Estimates for ideal, clean interfaces

Compound	Method	Remark	Work of separation [J m-2]
film of LaH2(111) [Fm-3m] on Ag(111) [Fm-3m]	surrogate r²SCAN+rVV10	-	1.63
film of GeO2(10-10) [P3121] on Zn2PN3(100) [Cmc21]	surrogate r²SCAN+rVV10	-	2.41
film of InTe(111) [Fm-3m] on NbN(100) [Fm-3m]	surrogate r²SCAN+rVV10	-	1.03
film of Mo2N(100) [I41/amd] on KCuO2(010) [Cmcm]	surrogate r²SCAN+rVV10	this method failed a lab check: work of separation	0.33
film of IrGe(101) [Pnma] on SrSn(010) [Cmcm]	surrogate r²SCAN+rVV10	-	1.61
film of La(110) [Fm-3m] on HoMg(110) [Pm-3m]	surrogate r²SCAN+rVV10	-	1.87
film of TaO2(100) [P42/mnm] on TaAs2(10-1) [C2/m]	surrogate r²SCAN+rVV10	-	0.77
film of ZrTe2(0001) [P-3m1] on NiMnSb(110) [F-43m]	surrogate r²SCAN+rVV10	-	0.7
film of CoSi(110) [P213] on PtGe2(101) [Pnnm]	surrogate r²SCAN+rVV10	-	2.31
film of Ta2N(10-10) [P-31m] on ZrN(100) [Fm-3m]	surrogate r²SCAN+rVV10	-	2.86
film of Ta3Al2C(100) [P4132] on LiOH(001) [P4/nmm]	surrogate r²SCAN+rVV10	this method failed a lab check: work of separation	0.86
Immm Rb2PtS2(001) on R-3m LiCoO2(10-14)	surrogate r²SCAN+rVV10	-	0.45
Pm-3m LaPb3(110) on F-43m ZnSe(110)	surrogate r²SCAN+rVV10	this method failed a lab check: work of separation	0.74
film of ZrSe3(001) [P21/m] on SrTa2O6(100) [Pnma]	surrogate r²SCAN+rVV10	-	0.34
film of Ba2Nb5O9(001) [P4/mmm] on NiB(010) [Cmcm]	surrogate r²SCAN+rVV10	-	1.9
F-43m ZnS(111)A on P-3m1 Ag2BaS2(0001)	surrogate r²SCAN+rVV10	-	0.65
Fm-3m Rh(100) on Pnma LaCrO3(001)	surrogate r²SCAN+rVV10	this method failed a lab check: work of separation	2.03
film of CsGeI3(11-20) [R3m] on CaSnO3(01-12) [R-3]	surrogate r²SCAN+rVV10	-	0.54
P63/mmc Ti3Al(20-21) on Pnma IrGe(011)	surrogate r²SCAN+rVV10	-	3.85
film of LiF(100) [Fm-3m] on PtGeSe(100) [Pca21]	surrogate r²SCAN+rVV10	-	0.38
film of HfSi(001) [Pnma] on CuCl(110) [F-43m]	surrogate r²SCAN+rVV10	this method failed a lab check: work of separation	1.77
Cd(0001) on Ta3N5(011) (pseudobrookite structure)	surrogate r²SCAN+rVV10	this method failed its lab check	0.78
film of Ir2Si(100) [Pnma] on ScSi(010) [Cmcm]	surrogate r²SCAN+rVV10	-	4.71
film of Ti2N(110) [P42/mnm] on Li2CeP2(0001) [P-3m1]	surrogate r²SCAN+rVV10	this method failed a lab check: work of separation	2.27
Fd-3m YRh2(100) on Cmcm YSi(001)	surrogate r²SCAN+rVV10	-	2.96
film of InTe(111) [Fm-3m] on SrZnO2(001) [Pnma]	surrogate r²SCAN+rVV10	this method failed a lab check: work of separation	0.79
film of YGa2(10-11) [P6/mmm] on TlBr(110) [Pm-3m]	surrogate r²SCAN+rVV10	this method failed a lab check: work of separation	0.8
P63/mmc K3Bi(0001) on Cmc21 HfGeTe4(010)	surrogate r²SCAN+rVV10	-	0.53
film of Y2BiO2(103) [I4/mmm] on ZrO2(001) [P42/nmc]	surrogate r²SCAN+rVV10	this method failed a lab check: work of separation	1.51
Fm-3m NiSi2(111) on Pnma GeSe(100)	surrogate r²SCAN+rVV10	this method failed a lab check: work of separation	0.68
I4/mcm CoSn2(100) on Pm-3m VRh3(111)	surrogate r²SCAN+rVV10	-	2.71
film of NbGa3(001) [I4/mmm] on Ag3Sn(001) [Pmmn]	surrogate r²SCAN+rVV10	-	1.96